ML-r2SCAN+rVV10 with HSE06 band edges predicts that a Hf3Si2(100) (P4/mbm)/SrCl2(111) (Fm-3m) stack (remark: this method failed a lab check) has an n-type barrier height of 1.50 eV.
ML-HSE06 on a learned potential's paths predicts that migration of the F vacancy in LiRaGaF6 (P312, no. 149) (ion charge: 2, path: the easiest) has an E_m of 0.16 eV.